Neural-network predictions for materials that may not exist (not simulated directly).

Crystal, Method, Remark, Electron barrier [eV]
P-3m1 ZrSe₂(0001) covered by P6/mmm YGa₂(11-20), ML-r²SCAN+rVV10 with HSE06 band edges, this method failed a lab check, 0.16
Pm-3m LaAlO₃(110) covered by P6₃/mmc Ru(10-10), ML-r²SCAN+rVV10 with HSE06 band edges, this method failed a lab check, 1.34
P4₂/mnm GeO₂(100) covered by Fddd TiSi₂(111), ML-r²SCAN+rVV10 with HSE06 band edges, this method failed a lab check, -0.01
I4/mmm Sr₄P₂O(001) covered by P6₃/mmc Ru(10-10), ML-r²SCAN+rVV10 with HSE06 band edges, this method failed a lab check, 0.16
"Fm-3m ScB12(100) on P4/nmm AgLaOS(001), fit 4", ML-r²SCAN+rVV10 with HSE06 band edges, this method failed a lab check, 1.00
I4/mmm Ca₂ZnN₂(001) covered by R-3m Pt₃Te₄(0001), ML-r²SCAN+rVV10 with HSE06 band edges, this method failed a lab check, 1.29
Cmcm HfSi2(021) on Pm-3m LaAlO3(110), ML-r²SCAN+rVV10 with HSE06 band edges, this method failed a lab check, 0.77
P3₁21 Te(10-10) covered by Pnma SrNbO₃(010), ML-r²SCAN+rVV10 with HSE06 band edges, this method failed a lab check, 0.15